ML estimates for materials that may not exist (not first-principles results):

Crystal & Space group & Case & Method & Remark & Result \\
\hline
Cu$_{6}$SnWSe$_{8}$ & F$\bar{4}$3m, No. 216 & - & ML-G0W0 with spin-orbit coupling & - & predicted band gap 0.68 eV \\
Ba$_{2}$Cu$_{2}$Sr$_{2}$S$_{5}$ & C2/m, No. 12 & at a temperature of 300 K & ML-r2SCAN & - & isotopically pure lattice thermal conductivity 2.08 W/(m K) \\
Tm$_{2}$SiO$_{5}$ & C2/c, No. 15 & - & ML-r2SCAN & - & electron effective mass 0.48 electron masses \\
HfV$_{11}$C$_{18}$ & P1, No. 1 & neutral vacancy on the carbon sublattice, carbon-rich environment & ML-r2SCAN & - & formation energy -0.40 eV \\
NbP (001) [I4$_{1}$md]/Sb$_{2}$AsS$_{2}$ (20$\bar{1}$) [C2/m] interface & - & - & ML-r²SCAN+rVV10 with HSE06 band edges & this method failed a lab check & electron barrier 0.38 eV \\
Tl$_{5}$(O$_{2}$)Br$_{3}$ & P4/mmm, No. 123 & - & ML-r²SCAN+rVV10 & - & formation energy -0.90 eV per atom \\
Y$_{3}$Sc$_{3}$In$_{4}$Ni$_{6}$Sb$_{5}$ (01$\bar{1}$5) surface & R$\bar{3}$m, No. 166 & - & an ML model of the study of adsorption in HSE06 (starting from r²SCAN's structures) & - & adsorption energy of O by HSE06 -1.72 eV \\
Cu$_{6}$Ag$_{4}$As$_{3}$P$_{2}$ & P1, No. 1 & - & ML-HSE06 & - & predicted band gap 0.00 eV \\
BaS2 & C2/c & Bi on S's site & ML-HSE06 & further charges may be stable & transition level above valence band (+1/0) 0.94 eV \\
CoZn13 on ZnSe(110) & - & - & ML-r²SCAN with HSE06 band edges & this method failed a lab check & electron barrier 0.85 eV \\
non-crystalline In$_{15}$Ge$_{20}$Se$_{65}$ (at.%) & - & - & ML-r2SCAN & a learned potential made the glass & static dielectric constant 12.0 \\
GeSe (100) [Pnma] covered by ZnS (0001)A [P6$_{3}$mc] [4H polytype] & - & - & ML-r²SCAN+rVV10 with HSE06 band edges & - & valence offset (film less substrate) -1.61 eV \\